# Learned estimates of DFT results for real and hypothetical materials (not calculations)

AgZnInSe3 (P212121) by ML-hybrid DFT (HSE06) => ε∞ 6.76
BFe(VO4)2 (Cmcm) by ML-hybrid DFT (HSE06) => ε∞ 4.28
PbPdF4 (I4/mcm) by ML-hybrid DFT (HSE06) => ε∞ 3.11
Sr2MnSiF10 (C2221) by ML-r2SCAN+U and HSE06 => ε∞ 2.12
Ca2ZnAs2 (Ibam) by ML-DFT (r2SCAN) => high-frequency dielectric constant ε∞ (r2SCAN) 9.2
Bi2InSe4Cl (P2/c) by ML-r2SCAN and r2SCAN+rVV10 => ε∞ 10.4
Ba4GeSe5 (I4) by ML-r2SCAN and r2SCAN+rVV10 => ε∞ 5.57
PbTiO3 (I4/mcm) by ML-hybrid DFT (HSE06) => ε∞ 6.57
RbSO2F (P21/m) by ML-hybrid DFT (HSE06) => ε∞ 2.19
W2O3(PO4)2 (P21/c) by ML-r2SCAN+U and HSE06 => ε∞ 3.37
MgCd2SnTe2Se2 (P-1) by ML-DFT (r2SCAN) => high-frequency dielectric constant ε∞ (r2SCAN) 8.6
K3Ho(PO4)2 (P21/m) by ML-DFT (r2SCAN) => high-frequency dielectric constant ε∞ (r2SCAN) 2.69